TlV2Cu13Te2S10 (space group P21, monoclinic) / ML-DFT-r2SCAN / hole Fröhlich coupling constant 0.77
Sr5NiP (space group P21/m, monoclinic) / ML-r2SCAN+rVV10 / stiffness matrix element C33 29 GPa